Estimates for ideal, clean interfaces

formula	method	remark	work of separation W_sep [J m-2]
LiPb (10-11) [R-3m] on top of In (001) [I4/mmm]	ML-estimated r2SCAN+rVV10	-	0.97
Ibam V6Si5(011) on Pnma PtSi(101)	ML-estimated r2SCAN+rVV10	-	3.29
P6/mmm LaZn5(0001) on Pmmn Cu3Sn(100)	ML-estimated r2SCAN+rVV10	-	2.6
CuS (0001) [P63/mmc] on top of NbSi2 (0001) [P6222]	ML-estimated r2SCAN+rVV10	-	2.13
HfSi (001) [Pnma] on top of PtIn2 (111) [Fm-3m]	ML-estimated r2SCAN+rVV10	-	1.88
Sr3As4 (010) [Fdd2] on top of CaP (10-10) [P-62m]	ML-estimated r2SCAN+rVV10	-	1.18
RuAl (110) [Pm-3m] on top of Nb3Sn (110) [Pm-3n]	ML-estimated r2SCAN+rVV10	-	4.69
Cr (110) [Im-3m] on top of TiO2 (101) [I41/amd]	ML-estimated r2SCAN+rVV10	this method failed a lab check: work of separation	2.17
P212121 BaGeO3(001) on P63mc CdBr2(0001)	ML-estimated r2SCAN+rVV10	-	0.27
Fd-3m LiGa(110) on Cmcm Fe3Al2Si4(010)	ML-estimated r2SCAN+rVV10	-	2.12
CuAl (10-1) [C2/m] on top of TiB (101) [Pnma]	ML-estimated r2SCAN+rVV10	-	3.88
I4/mmm In(101) on I4/mmm Hf3Te2(001)	ML-estimated r2SCAN+rVV10	-	0.47